A fitted model's guesses (not calculations):

We ran ML-DFT-r2SCAN on SrLaIn₃O₇ (strontium lanthanum indium oxide) (Cmm2) and found that its C33 is 202 GPa.

When Ca2ScVO6 (C2/m) is calculated with ML-DFT-r2SCAN, the C33 is 307 GPa.

We ran ML-DFT-r2SCAN on SrPdGe₂ (strontium palladium germanide) (Cmcm) and found that its C33 is 116 GPa.

When C22H34MnN6O12 (P-1) is calculated with ML-r2SCAN+rVV10, the C33 is 46 GPa.